Machine-learning estimates, not calculations

[ML-r2SCAN+rVV10] I41/amd ScVO4(101) on P42/mnm MnF2(100): interface separation energy = 0.76 J/m2
[ML-r2SCAN+rVV10] iron platinum (001)/PtSn(101̄0) interface: interface separation energy = 2.76 J/m2
[ML-r2SCAN+rVV10] SiGe(110)/sodium oxide (110) interface: interface separation energy = 2.01 J/m2
[ML-r2SCAN+rVV10] Pm-3m TbMg(100) on P21/m ZrSe3(001) (remark: this method failed a lab check: work of separation): interface separation energy = 2.87 J/m2
[ML-r2SCAN+rVV10] cubic tantalum nitride (100)/iron diarsenide (101) interface (remark: this method failed a lab check: work of separation): interface separation energy = 2.6 J/m2
[ML-r2SCAN+rVV10] Sc₅Si₃(101̄0)/ScPt(110) interface: interface separation energy = 2.87 J/m2
[ML-r2SCAN+rVV10] P213 PtAl(100) on P42/n Zr3Ge(100): interface separation energy = 3.11 J/m2
[ML-r2SCAN+rVV10] Pm-3m TmTl(110) on I-42d CuInSe2(101) (remark: this method failed a lab check: work of separation): interface separation energy = 1.66 J/m2